Neural-network predictions (not simulated directly).

- cubic ZrCe3O8 [Pm-3m]: ML-r2SCAN shifted to the HSE06 gap predicted optical absorption onset relative to E_g 0.173 eV
- KReO4 [P21/c]: ML-r2SCAN+rVV10 shifted to the HSE06 gap predicted optical absorption onset relative to E_g 0.041 eV